{"compound": "orthorhombic Au4 In4 Sr3", "space_group": "Immm", "method": "ML-r2SCAN meta-GGA", "predicted bandgap [eV]": 0.00}
{"compound": "amorphous 71.8TiO₂·28.2La₂O₃", "method": "ML-r2SCAN meta-GGA", "remark": "a learned potential made the glass", "energy of formation per atom [eV/atom]": -3.21}
{"compound": "fcc Al", "system": "single strontium impurity atom", "method": "ML-r2SCAN meta-GGA", "solution enthalpy referenced to the pure solute element [eV]": 1.71}
{"compound": "AlP(110) (F-43m) covered by Nb(111) (Im-3m)", "method": "ML-r2SCAN+rVV10", "remark": "this method failed a lab check", "ideal work of separation (W_sep) [J m⁻²]": 2.78}